| Formula | Symmetry | System | Theory | E_mig [eV] |
|---|---|---|---|---|
| Na₃NO₄ | #218 | sodium vacancy (V_Na) diffusion, ion charge: 1, path: the easiest | ML-r²SCAN on a learned potential's paths | 0.29 |
| CuNbO₂ | #166 | copper vacancy (V_Cu) diffusion, ion charge: 1, path: the easiest | ML-HSE06 on a learned potential's paths | 0.86 |
| Sr5SiAs2O8 | Pmc21 | Sr migration by the vacancy mechanism, charge: 2, path: the easiest | ML-HSE06 on a learned potential's paths | 0.97 |
| GdScO₃ | #73 | oxygen vacancy (V_O) diffusion, ion charge: -2, path: the easiest | ML-r²SCAN on a learned potential's paths | 0.74 |
| SmN | #225 | samarium vacancy (V_Sm) diffusion, ion charge: 3, path: the easiest | ML-HSE06 on a learned potential's paths | 2.86 |
| Cs₂S₃ | #36 | cesium vacancy (V_Cs) diffusion, ion charge: 1, path: the easiest | ML-HSE06 on a learned potential's paths | 0.28 |
| YAs₃O₉ | #11 | yttrium vacancy (V_Y) diffusion, ion charge: 3, path: the easiest | ML-HSE06 on a learned potential's paths | 2.69 |
| AgFe₃Al₆Ge₆O₂₁(BO₃)₃F | #160 | fluorine vacancy (V_F) diffusion, ion charge: -1, path: the easiest | ML-HSE06 on a learned potential's paths | 4.75 |
| Ba₂MgSb₂ | #72 | magnesium interstitial migration, ion charge: 2, path: the easiest | ML-r²SCAN+rVV10 on a learned potential's paths | 0.69 |
| AlGa₂Cu₇Pd₄ | #63 | copper interstitial migration, path: the easiest | ML-r²SCAN on a learned potential's paths | 0.22 |
| CeNi(BO₃)₂ | #148 | cerium vacancy (V_Ce) diffusion, ion charge: 2, path: the easiest | ML-r²SCAN+U on a learned potential's paths | 2.80 |
| MgP₂ | #92 | phosphorus vacancy (V_P) diffusion, ion charge: 3, path: the easiest | ML-r²SCAN on a learned potential's paths | 0.80 |
| Li₄Al₂Ti₅Nb₄O₂₅ | #1 | aluminum vacancy (V_Al) diffusion, ion charge: 3, path: the easiest | ML-HSE06 on a learned potential's paths | 1.86 |
| Ba₂GeO₄ | #62 | barium vacancy (V_Ba) diffusion, ion charge: 2, path: the easiest | ML-r²SCAN on a learned potential's paths | 1.40 |
| Pu₂ZnGa₃ | #191 | plutonium interstitial migration, path: the easiest | ML-r²SCAN on a learned potential's paths | 0.91 |
| Au₂S₃ | #167 | sulfur interstitial migration, path: the easiest | ML-r²SCAN on a learned potential's paths | 0.53 |
| MgMo₂O₇ | #13 | magnesium vacancy (V_Mg) diffusion, ion charge: 2, path: the easiest | ML-r²SCAN+U on a learned potential's paths | 1.73 |
| PtO₂ | #14 | oxygen vacancy (V_O) diffusion, ion charge: -2, path: the easiest | ML-r²SCAN on a learned potential's paths | 2.19 |
| CaAu₂Zn₉ | #141 | calcium interstitial migration, path: the easiest | ML-r²SCAN on a learned potential's paths | 0.71 |
| Ca₂Zr₇O₁₆ | #148 | calcium interstitial migration, ion charge: 2, path: the easiest | ML-r²SCAN on a learned potential's paths | 1.54 |
| CaLu₂O₄ | #63 | oxygen interstitial migration, ion charge: -2, path: the easiest | ML-r²SCAN on a learned potential's paths | 0.37 |
| Ag₂W₂O₇ | #2 | silver vacancy (V_Ag) diffusion, ion charge: 1, path: the easiest | ML-r²SCAN on a learned potential's paths | 0.52 |
| ZnSe | F-43m | Zn migration by the vacancy mechanism, charge: 2, path: the easiest | ML-r²SCAN on a learned potential's paths | 1.23 |
| Fe2Ni14PRu14Rh | P4/mmm | Rh migration by the vacancy mechanism, path: the easiest | ML-r²SCAN on a learned potential's paths | 2.34 |
| Mn | Im-3m | Mn migration by the vacancy mechanism, path: the easiest | ML-r²SCAN on a learned potential's paths | 0.61 |
| BaCa₂Ag₄ | #71 | silver vacancy (V_Ag) diffusion, path: the easiest | ML-r²SCAN on a learned potential's paths | 0.57 |
| Sr2CuZnO2Se2 | P3m1 | Cu migration by the vacancy mechanism, path: the easiest | ML-r²SCAN on a learned potential's paths | 0.87 |
| Ba3SrSc8Te16 | Pnma | Te migration by the interstitial mechanism, path: the easiest | ML-r²SCAN+rVV10 on a learned potential's paths | 0.35 |
| GaAlAs2 | I-42d | Al migration by the vacancy mechanism, charge: 3, path: the easiest | ML-r²SCAN+rVV10 on a learned potential's paths | 1.86 |
| NiTiS2 | Pnma | Ti migration by the vacancy mechanism, charge: 3, path: the easiest | ML-HSE06 on a learned potential's paths | 1.61 |
| Sr₁₂RhPd₅ | #12 | strontium interstitial migration, path: the easiest | ML-r²SCAN+rVV10 on a learned potential's paths | 0.42 |
| PbSnO₃ | #221 | oxygen vacancy (V_O) diffusion, ion charge: -2, path: the easiest | ML-r²SCAN on a learned potential's paths | 0.46 |